Sr5In6O14 in P2_1/c, #14
functional: ML-hybrid DFT (HSE06)
remark: without LO-TO splitting
ω_max(Γ): 674 cm-1

Ge2S4F in P2
functional: ML-r2SCAN+rVV10
remark: without LO-TO splitting
ω_max(Γ): 572 cm-1

Zr3HfNb4O12N4 in Cm
functional: ML-hybrid DFT (HSE06)
remark: without LO-TO splitting
ω_max(Γ): 881 cm-1

Ba3Sr5Mn3Ge2Se13 in Cm, #8
functional: ML-r2SCAN+rVV10
remark: without LO-TO splitting
ω_max(Γ): 258 cm-1

YV3O6 in P6_3/mcm, #193
functional: ML-r2SCANh
remark: without LO-TO splitting
ω_max(Γ): 706 cm-1

BeC2 in C2/c, #15
functional: ML-DFT (r2SCAN)
remark: without LO-TO splitting
ω_max(Γ): 1793 cm-1

Li2HgGeTe3Se in Cm, #8
functional: ML-r2SCAN+rVV10
remark: without LO-TO splitting
ω_max(Γ): 360 cm-1

Na8HfSb4 in Fd-3m, #227
functional: ML-r2SCAN+rVV10
remark: without LO-TO splitting
ω_max(Γ): 221 cm-1

LiTlNpBr6 in P-31c, #163
functional: ML-r2SCAN+rVV10
remark: without LO-TO splitting
ω_max(Γ): 257 cm-1

La2Mo2O7 in Pnnm, #58
functional: ML-r2SCAN+U
remark: without LO-TO splitting
ω_max(Γ): 748 cm-1

HfCdIn2Cu16 in F-43m
functional: ML-DFT (r2SCAN)
remark: without LO-TO splitting
ω_max(Γ): 281 cm-1

Ge4SiS6 in Cc
functional: ML-r2SCAN+rVV10
remark: without LO-TO splitting
ω_max(Γ): 542 cm-1

BS in P-3c1, #165
functional: ML-r2SCAN+rVV10
remark: without LO-TO splitting
ω_max(Γ): 983 cm-1

Sc2MoN in P-1
functional: ML-DFT (r2SCAN)
remark: without LO-TO splitting
ω_max(Γ): 550 cm-1

NdInHg5S10 in C2, #5
functional: ML-r2SCAN+U
remark: without LO-TO splitting
ω_max(Γ): 406 cm-1

Ra2YCd3CoCu3O11 in P-1, #2
functional: ML-r2SCAN+U
remark: without LO-TO splitting
ω_max(Γ): 637 cm-1

SiTe2 in P2_1/c, #14
functional: ML-DFT (r2SCAN)
remark: without LO-TO splitting
ω_max(Γ): 406 cm-1

SrCeI4 in C2/c, #15
functional: ML-r2SCAN+U
remark: without LO-TO splitting
ω_max(Γ): 135 cm-1

AlB3C3 in R-3c
functional: ML-r2SCAN+U
remark: without LO-TO splitting
ω_max(Γ): 1297 cm-1

Sb2O3 in R-3m
functional: ML-r2SCAN+rVV10
remark: without LO-TO splitting
ω_max(Γ): 684 cm-1

Sr4HfTi3TeO14 in P-3m1, #164
functional: ML-DFT (r2SCAN)
remark: without LO-TO splitting
ω_max(Γ): 834 cm-1

FeNb5O14 in P1, #1
functional: ML-DFT (r2SCAN)
remark: without LO-TO splitting
ω_max(Γ): 932 cm-1

CdPb(BO3)2 in R-3
functional: ML-DFT (r2SCAN)
remark: without LO-TO splitting
ω_max(Γ): 1217 cm-1

Tl2MgS2 in Ibam
functional: ML-r2SCANh
remark: without LO-TO splitting
ω_max(Γ): 350 cm-1

LaCoIn5 in P4/mmm, #123
functional: ML-DFT (r2SCAN)
remark: without LO-TO splitting
ω_max(Γ): 189 cm-1

NiSr4O5 in Cmc2_1, #36
functional: ML-DFT (r2SCAN)
remark: without LO-TO splitting
ω_max(Γ): 544 cm-1

TlSmS2 in R-3m
functional: ML-r2SCAN+rVV10
remark: without LO-TO splitting
ω_max(Γ): 264 cm-1

In2GaAlAs4 in P2221
functional: ML-DFT (r2SCAN)
remark: without LO-TO splitting
ω_max(Γ): 350 cm-1

BaLi16Ta3NO14 in P3_1, #144
functional: ML-r2SCANh
remark: without LO-TO splitting
ω_max(Γ): 812 cm-1

SrPtV2O8 in P-3, #147
functional: ML-DFT (r2SCAN)
remark: without LO-TO splitting
ω_max(Γ): 956 cm-1

Sr2N2Cl in C2/c
functional: ML-DFT (r2SCAN)
remark: without LO-TO splitting
ω_max(Γ): 1258 cm-1

AgMnCrF6 in R32, #155
functional: ML-r2SCAN+U
remark: without LO-TO splitting
ω_max(Γ): 537 cm-1